Estimates from a network trained on simulations for materials that may not exist

ML-r2SCAN+rVV10 predicts that Cs2ReCl6 (Fm-3m) has a cell volume per atom of 29.4 A^3/atom. ML-r2SCAN meta-GGA gives monoclinic intermetallic UIr$_2$ (C2/m) a hyperbolic bandwidth of 0.000 eV. ML-r2SCAN+rVV10 gives orthorhombic bismuth copper aluminum sulfide (Bi$_2$CuAlS$_5$) (Pnma) a calculated density of 5.59 g/cm^3. ML-r2SCAN+U gives monoclinic Si$_2$P$_2$O$_7$ (C2/m) a second-order elastic constant C$_{44}$ of 35.9 GPa. ML-r2SCAN+rVV10 gives Zn(0001) bonded to Ga$_2$O$_3$(11$\bar{2}$0) (corundum structure) an interfacial distance of 2.32 Å. ML-r2SCAN+rVV10 gives Zn3Rh2Se6 (P21/m) a hole effective mass along c of 1.88 m_0. ML-r2SCAN meta-GGA predicts that tetragonal NpZr$_2$C$_2$N (P4/nmm) has a density of states at the Fermi level of 0.317 per eV per atom. ML-r2SCAN meta-GGA predicts that rhombohedral La$_2$Ir$_6$GeSn (R$\bar{3}$m) has a smallest eigenvalue of the unscreened plasma frequency tensor of 1.74 eV. ML-r2SCAN meta-GGA predicts that monoclinic intermetallic La$_5$Pd (Cm) has a DFT+SOC formation energy of -0.27 eV atom⁻¹. ML-r2SCAN+rVV10 with HSE06 band edges predicts that Pm-3m HoRh(110) on Cmc21 HfGeTe4(010) (remark: this method failed a lab check; 4f levels left out) has a φ$_{Bp}$ of 0.44 eV. ML-r2SCAN+rVV10 gives amorphous Se$_{52}$Al$_{27}$Sn$_{21}$ (remark: a learned potential made the glass) a mean coordination number ⟨r⟩ of 3.5. ML-r2SCAN meta-GGA gives Nb2VPt (Ama2) a smallest eigenvalue of the unscreened plasma frequency tensor of 2.46 eV.